Estimated by a model fitted to DFT

Crystal  Method  Remark  Work of separation [J m-2]
R-3m PdCoO2(01-12) on Pm-3m RuAl(100)  estimated r²SCAN+rVV10  -  3.1
C2/m CuAl(001) on P-4m2 InGaP2(001) [zincblende (100)]  estimated r²SCAN+rVV10  this method failed a lab check: work of separation  1.7
P-3m1 TiSe2(0001) on Fm-3m YH2(111)  estimated r²SCAN+rVV10  -  2.1
HfGe2(001)/ScSe(100) stack  estimated r²SCAN+rVV10  -  1.8